Hf-Sr-Ag compound HfSr2Ag in P4/mmm by ML-r2SCAN meta-GGA → bulk modulus 31.8 GPa
β-Al0.25In0.25Ga1.5O3/β-Al0.75Ga1.25O3 on β-AlGaO3(−201) by an ML model of a dielectric-dependent hybrid+SOC (remark: this method failed a lab check) → electron barrier from the first layer into the second 0.56 eV